Surrogate-model predictions

- copper germanium telluride (121)/monoclinic molybdenum dioxide (010): ML-predicted r2SCAN+rVV10 work of separation per unit area 0.49 J/m^2
- P21/m TaS3(10-2) on P-3m1 ZrTe2(0001): ML-predicted r2SCAN+rVV10 work of separation per unit area 0.17 J/m^2
- tantalum monoboride (111)/HoTl(111): ML-predicted r2SCAN+rVV10 work of separation per unit area 2.93 J/m^2
- scandium phosphate (100)/Ca3GeO(110): ML-predicted r2SCAN+rVV10 work of separation per unit area 1.47 J/m^2